Learned estimates of DFT results for possibly hypothetical materials

Crystal & Space group & Method & Estimated band gap Eg [eV] \\
\hline
GdTiBiO5 & C2/c & ML-DFT-HSE06 & 3.9 \\
LaBiHf2O7 & P3121 & ML-QSGW & 5.9 \\
LiCa3GeSe4I3 & P63 & ML-DFT-HSE06 & 2.9 \\
ZrMo7Se8S8 & Pm & ML-DFT-HSE06 & 0.6 \\
BaTe4PbSe2 & P-1 & ML-GW (G0W0 from HSE06) & 1.0 \\
Sr2Mg(PO4)2 & P21/c & ML-DFT-HSE06 & 6.9 \\
AlNbO2 & R-3m & ML-DFT-HSE06 & 0.0 \\
BaHf2BiF15 & Cm & ML-DFT-HSE06 & 4.4 \\
MgCoMn3O8 & C2/m & ML-DFT-HSE06 & 2.4 \\
ReHg2TeI2Cl3 & P213 & ML-DFT-HSE06 & 2.1 \\
Sr6Te3Se2S & C2/m & ML-DFT-HSE06 & 2.5 \\
La4Bi2AsP & P2/m & ML-DFT-HSE06 & 0.0 \\
VAsO4 & P-421c & ML-DFT-HSE06 & 3.2 \\
LiGdSeS & R3m & ML-HSE06+D3 & 2.6 \\
SiO(SO3) & P21/c & ML-DFT-HSE06 & 6.5 \\
Cs6Fe2O5 & C2/m & ML-DFT-HSE06 & 2.7 \\